Estimated by a model fitted to DFT

Task: estimate the ML-predicted HSE06 hybrid DFT result for Zn on C's site next to interstitial Be in 4H-SiC (P63mc).
Answer: binding energy (isolated defects minus complex) for Fermi energy at the conduction band edge 0.94 eV

Task: estimate the ML-HSE06 hybrid DFT result for In on Zr's site next to Zn on Zr's site in monoclinic ZrO2 (P21/c).
Answer: binding energy (isolated defects minus complex) for neutral pair from neutral constituents 0.99 eV

Q: What does estimated HSE06 hybrid DFT give for the Y_Si–F_i pair in α-quartz SiO2 (P3_221)?
A: The binding energy (isolated defects minus complex) for neutral pair from neutral constituents is 1.78 eV.

Task: estimate the ML-HSE06 hybrid DFT result for the As_Hf–Ni_i pair in o-HfO2 (Pca2_1).
Answer: binding energy (isolated defects minus complex) for neutral pair from neutral constituents 1.35 eV

Q: What does surrogate HSE06 hybrid DFT give for La on Ga's site next to Sr on Ga's site in wurtzite GaN (P63mc)?
A: The binding energy (isolated defects minus complex) for La_Ga^0 + Sr_Ga^-1 → (La_Ga–Sr_Ga)^-1 is 0.06 eV.

Q: What does ML-predicted HSE06 hybrid DFT give for the F_i–Na_i pair in diamond cubic Si (Fd-3m)?
A: The binding energy (isolated defects minus complex) for F_i^+1 + Na_i^+1 → (F_i–Na_i)^+2 is -0.15 eV.

Task: estimate the ML-HSE06 hybrid DFT result for the Ag_Al–Mo_Al pair in corundum (Al2O3).
Answer: binding energy (isolated defects minus complex) for neutral pair from neutral constituents 5.61 eV

Task: estimate the ML-estimated HSE06 hybrid DFT result for In on Ga's site next to La on Ga's site in zinc-blende GaP (F-43m).
Answer: binding energy (isolated defects minus complex) for In_Ga^0 + La_Ga^0 → (In_Ga–La_Ga)^0 -0.03 eV